| crystal | symmetry | system | method | remark | result |
|---|---|---|---|---|---|
| TiC (titanium(IV) carbide) | P-6m2 | (11-22) slab | an ML model of the study of adsorption in HSE06 (starting from r2SCAN's structures) | - | E_ads of HCOO (HSE06) -2.99 eV |
| cubic Ar(110) covered by tetragonal TiH2(101) | - | - | ML-r2SCAN+rVV10 | this method failed a lab check | ideal work of separation 0.13 J m⁻² |
| Sc3Cu on an amorphous HfO2 substrate, with 4.5 O/nm² at the interface | - | - | ML-r2SCAN | a learned potential made the glass | W_sep (unrelaxed) 4.00 J m⁻² |
| Fr2CsAs | Amm2 | - | ML-r2SCAN+rVV10 | - | effective hole mass 1.41 mₑ |
| Bi3Au7Ge4(201) slab | C2/m | - | ML-RPBE | - | N adsorption energy (RPBE) 1.27 eV |
| TlGaS2 (thallium thiogallate) | R-3m | (01-15) slab, from the bulk band edges | ML-r2SCAN | - | ionisation energy 4.99 eV |
| RhNiAu | Cmcm | - | ML-r2SCAN | - | modulus of rigidity 60 GPa |
| CuSnO3 (copper metastannate) | R3c | - | ML-r2SCAN+U | without LO-TO splitting | ω_max(Γ) 688 cm⁻¹ |
| AlAs/In0.125Al0.8125Ga0.0625As heterojunction on a (001) InP substrate | - | - | ML-HSE06 with spin–orbit coupling | this method failed a lab check | hole barrier from the first layer into the second layer -0.07 eV |
| Ba6Cu3Mo2WO18 | C2/m | - | ML-r2SCAN+U | - | modulus of rigidity 54 GPa |
| ordered EuI1.5Br0.5 | P3m1 | - | ML-r2SCAN+rVV10 | - | effective hole mass 23.8 mₑ |
| Mg2Ga2O2S3 | P-3m1 | Mg-site Al (AlMg) | an ML model of the study of a defect (r2SCAN+rVV10, against HSE06's band edges, with one trapped carrier's self-interaction removed) | further charges may be stable | mid-gap defect formation energy in the most favourable chemical-potential limit 0.10 eV |
| K2CaH4 | I4/mmm | (001) surface | ML-r2SCAN | - | ionisation energy 4.34 eV |
| Mg4RhCu(110) slab | P4/nbm | - | ML-r2SCAN | - | surface energy per unit area 1.07 J m⁻² |
| CaSnN2 | I-42d | Sn-site Si (SiSn), at the defect's most favorable μ limit | ML-r2SCAN with HSE06 band edges | further charges may be stable | defect formation energy at mid-gap 0.67 eV |
| BaIrCuGa2(111) slab | P4/mmm | - | ML-r2SCAN+rVV10 | - | work function φ 3.38 eV |